| compound | theory | remark | valence band lineup (first layer measured from the second layer) [eV] |
|---|---|---|---|
| AlAs/AlAs0.375Sb0.625 on GaAs(110) | ML-HSE06+SOC | this method failed a lab check | -1.01 |
| GaAsSb (Sb fraction 0.5)/InGaAs (In fraction 0.25) on GaAs(001) | ML-HSE06+SOC | this method failed a lab check | 0.54 |
| GaAsSb (Sb fraction 0.3125)/GaAsSb (Sb fraction 0.0625) on GaAs(001) | ML-HSE06+SOC | this method failed a lab check | 0.36 |
| ZnS0.3125Se0.5625Te0.125/In0.3125Al0.6875As0.25P0.75 on ZnSe(001) | ML-HSE06+SOC | this method failed a lab check | -0.14 |
| InGaAs (In fraction 0.875)/In0.625Al0.375As0.25P0.75 on In0.375Al0.625As(110) | ML-HSE06+SOC | this method failed a lab check | 0.69 |
| InGaAs (In fraction 0.8125)/Al0.5Ga0.5As0.5P0.5 on InP(110) | ML-HSE06+SOC | this method failed a lab check | 0.37 |
| GaSb/InAlSb (In fraction 0.0625) on InSb(001) | ML-HSE06+SOC | this method failed a lab check | 0.45 |
| InGaSb (In fraction 0.1875)/In0.125Al0.5Ga0.375As on In0.55Ga0.45As(001) | ML-HSE06+SOC | this method failed a lab check | 1.07 |
| InGaN (In fraction 0.125)/AlGaN (Al fraction 0.75) on GaN(0001) | ML-HSE06+SOC | this method failed a lab check | 0.59 |
| In0.9375Ga0.0625As/In0.3125Ga0.6875Sb on GaSb(001) | ML-HSE06+SOC | this method failed a lab check | -0.67 |
| SiSn (Sn fraction 0.125)/AlAsSb (Sb fraction 0.0625) on GaAs(001) | ML-HSE06+SOC | this method failed a lab check | 0.49 |
| HgMgTe (Hg fraction 0.6875)/CdSe on Hg0.625Zn0.375Te(110) | ML-HSE06+SOC | this method failed a lab check | 0.81 |
| GaAsP (P fraction 0.1875)/InGaAs (In fraction 0.0625) on Ge(110) | ML-HSE06+SOC | this method failed a lab check | -0.10 |
| InGaAs (In fraction 0.4375)/InAlP (In fraction 0.3125) on InP(110) | ML-HSE06+SOC | this method failed a lab check | 0.57 |
| InAsP (P fraction 0.375)/AlAsSb (Sb fraction 0.4375) on InP0.8125Sb0.1875(001) | ML-HSE06+SOC | this method failed a lab check | -0.10 |
| In0.1875Al0.125Ga0.6875As0.125P0.875/In0.25Ga0.75As0.8125P0.1875 on InP(110) | ML-HSE06+SOC | this method failed a lab check | -0.22 |